Rough figures, taken from calculations and perturbed at random.

The approximate r²SCAN functional places the dopant segregation energy (interface minus Ge bulk) for Al_Ge at the GaAs/Ge(110) heterointerface (1.46×10¹⁴/cm²) at -0.19 eV.
The approximate HSE06 functional places the dopant segregation energy (interface minus Ge bulk) for Li_i at the Ge/Si(110) heterointerface (1.59×10¹⁴/cm²) at 0.08 eV.
Note that the approximate HSE06 E(solute at interface) − E(solute in bulk GaP) for interfacial Cu_i in GaP/Si(001) (1.69×10¹⁴/cm²) is about -0.69 eV.
We report the approximate HSE06 E(solute at interface) − E(solute in bulk GaN) for substitutional P on the N site at the Al0.25Ga0.75N/GaN(0001) interface (2.85×10¹⁴/cm²) as about 0.0 eV.
Applied to H as an interstitial at the interface of Ge on Si(110) (1.59×10¹⁴ per cm²), approximate r²SCAN gives the dopant segregation energy (interface minus Si bulk) as 0.15 eV.
Evaluating the E(solute at interface) − E(solute in bulk GaN) for Cu_i at the Al0.25Ga0.75N/GaN(0001) heterointerface (0.95×10¹⁴/cm²) with approximate r²SCAN gives about -0.05 eV.
In the case of Te in place of As at the interface of In0.25Ga0.75As on GaAs(001) (1.56×10¹⁴ per cm²), the E(solute at interface) − E(solute in bulk In0.25Ga0.75As) from approximate r²SCAN is 0.0 eV.
Question: For S in place of As at the interface of In0.25Ga0.75As on GaAs(001) (1.56×10¹⁴ per cm²), what is the E(solute at interface) − E(solute in bulk In0.25Ga0.75As) in approximate r²SCAN? Answer: 0.10 eV.
